ML-r2SCAN gives Ta₅Hf₅AsC₆Br in Pm, no. 6 an interband part of Im ε(ω) at a photon energy of 0.5 eV of 50.

ML-r2SCAN predicts that Pd₃Ca₂Sb₄ in I4/mmm, no. 139 has a hyperbolic window width of 0.000 eV.

ML-r2SCAN+rVV10 gives CaGe₂ in P3̄m1, no. 164 an E-modulus of 98 GPa.

ML-r2SCAN+U gives TiMnO₄ in P4/mmm, no. 123 an elastic tensor component C66 of 96.2 GPa.

ML-r2SCAN+rVV10 gives BeZnGe2As4 in P-1 (at 300 K) a median phonon mean free path for heat conduction of 267 nm.

ML-r2SCAN+rVV10 gives the (010) face of C₁₀H₈CuBrN₃O₂ in P1̄, no. 2 a predicted surface gap of 1.16 eV.

ML-r2SCAN+U and HSE06 predicts that AlCaF₅ in C2/c, no. 15 has a wavenumber of the highest-lying longitudinal polar phonon of 787 cm⁻¹.

ML-r2SCAN gives Ni₄LaSrSi₂ in P6̄m2, no. 187 a mean imaginary dielectric constant ε₂ due to interband transitions at wavelengths of 800 to 2500 nm of 14.7.

ML-r2SCAN predicts that Ga₅Mg₄ in C2/m, no. 12 has a reflectance at the dip of 68.7 %.

ML-r2SCAN+U shifted to the HSE06 gap gives BeZnF4 in I4/mcm a constringence of 111.

ML-r2SCAN gives Hg₂K in Imma, no. 74 an rms electron group velocity at E_F of 5.97 ×10⁵ m/s.

ML-r2SCAN predicts that MoSi in P4/nmm, no. 129 has a bulk modulus of 235 GPa.

ML-r2SCAN gives Rh2CuSn in Fm-3m a P(E_F) of -13 %.

ML-r2SCAN predicts that GaCuIr₂Sc₄ in R3̄m, no. 166 has an interband part of Im ε(ω) at a photon energy of 2 eV of 8.1.

ML-r2SCAN gives Cr₃FeMg₂Se₈ in R3̄m, no. 166 an average sound velocity of 2.51 km s⁻¹.

ML-r2SCAN gives HgIn3C2 in Pmma a wavelength of the reflectance dip of 513 nm.